This document contains no calculations or measurements, only machine-learned estimates of what each named method would give. Some random noise has been added.

The estimated r²SCAN+rVV10 number for the relaxed film-substrate work of separation of Ce(001) on Ta2C(01-11) (anti-CdI2 structure) with 7.7 boron atoms per square nanometre where the two meet (remark: this method has passed no lab check, and failed one on pairs that react) is 3.4 J m⁻².
What does estimated HSE give for the binding energy for neutral pair from neutral constituents (energy released on pairing) of the (Fe_Ge–Mn_i) defect complex in diamond-cubic germanium (Fd-3m)? about 2.1 eV.
For the complex formed when the Na_i defect joins a monovacancy with three As substituted in its first shell in diamond-cubic Ge (Fd-3m), the estimated HSE attachment energy (one extra neutral interstitial joining a neutral cluster, positive if bound) is about 1.3 eV.
If you need the binding energy for neutral defects (energy released on pairing) for the niobium–oxygen complex (Nb_Ge–Oᵢ) in zincblende SiGe (F-43m, alloy with ordered site occupancy), estimated HSE gives 2.1 eV.
We consider the As_C–Tiᵢ center in 3C-SiC (F4̄3m), for which the estimated HSE pairing energy (energy cost of separating the pair) for neutral pair from neutral constituents is about 0.3 eV.
The estimated r²SCAN minimum segregation energy (interface minus semiconductor interior, at the most favourable site) for an interstitial copper atom in the interfacial region of Hf (hcp)/Si(001) (remark: an idealized interface) is -1.85 eV.
In estimated HSE, the interstitial trapping energy associated with the W_i defect held at a monovacancy with one Te substituted in its first shell in diamond cubic Si (remark: all defects neutral) is 3.42 eV.
The solute segregation energy (energy with the dopant at its preferred interface site less that with it in the semiconductor) obtained with estimated r²SCAN for a single selenium atom replacing Si at the interface of HfH2 on Si(001) (remark: an idealized interface) is about -2.0 eV.
In this work, the minimum segregation energy (interface minus semiconductor interior, at the most favourable site) for a single boron atom replacing Ge at the plane of contact between Hf2Cu (relaxed from COD 1524980) and Ge(001) (remark: an idealized interface) at the estimated r²SCAN level is -1.2 eV.
With exchange and correlation described by estimated r²SCAN+rVV10, the relaxed work of separation for Al(001) on Ti-terminated TiB2(0001) (aluminium diboride structure) with chlorine at 1/2 monolayer coverage between them (remark: this method has passed no lab check, and failed one on pairs that react) is about 0.9 J m⁻².
The estimated r²SCAN result for the interface segregation energy (lowest-energy interface site minus semiconductor bulk site) of a-Si0.9Ge0.1O2 on Si(001) with substitutional tin on the Si site at the interface (remark: an idealized interface; a learned potential made the glass) is 0.2 eV.
[estimated HSE] The binding energy (positive if they attract) (between neutral defects) for the Bi_O–Ag_i pair in bromellite (BeO) is 4.6 eV.
The estimated HSE binding energy of the complex (energy released on pairing) for neutral pair from neutral constituents for a nickel–chlorine defect pair (Ni<sub>Zn</sub>–Cl<sub>S</sub>) in zincblende ZnS is 1.34 eV.
